Machine-learning estimates for real and hypothetical materials (not first-principles results):

Mg5Te3Se2 (I-4m2), neutral Te vacancy, Te-rich
functional: ML-r2SCAN+rVV10
E_form: 3.94 eV

Ti(0001)/NaTlO2(10-14) Schottky contact
functional: ML-r2SCAN+rVV10 with HSE06 band edges
remark: this method failed a lab check
barrier height Φ_Bn: -0.56 eV

hexagonal Ru3 Tc1 (0001) surface (#194)
functional: ML-r²SCAN
WF: 4.86 eV

cubic silver (Ag) (#225), dilute Cu dopant
functional: ML-r²SCAN
heat of solution with respect to the pure elemental solute: 0.42 eV